Within ML-r²SCAN+rVV10, amorphous Ta33Si19Te48 (remark: a learned potential made the glass) is found to have a Young's modulus of 42.0 GPa.
the 1L GeS/Os(0001) interface was studied in ML-r²SCAN+rVV10 with HSE06 band edges (remark: this method failed a lab check), where its n-SBH equals 0.92 eV.
Within ML-r2SCAN, Cu with Ba in solid solution (450 K) is found to have a free energy of solute segregation to grain boundaries of -2.33 eV.
Within ML-r²SCAN+rVV10, orthorhombic Sc₂SeS₂ (Immm) is found to have an E_f of -2.12 eV per atom.
KAu3Tl4 (P4/mmm) was studied in ML-r2SCAN, where its bulk elastic modulus equals 38.2 GPa.
Within ML-r2SCAN, the monoclinic Hf₄BeNb₄InC₅(011) surface (Pm) is found to have a work function φ of 3.74 eV.
Within ML-r2SCAN, the trigonal Ti₃N₂(101̄1) surface (P3̄m1) is found to have a γ_surf of 2.14 J/m^2.
Within ML-r²SCAN+rVV10, the HgIn(011̄2) [R3̄m]/B₂Se₃(011̄1) [P3₁21] interface (remark: this method failed a lab check) is found to have an interface separation energy of 0.42 J/m^2.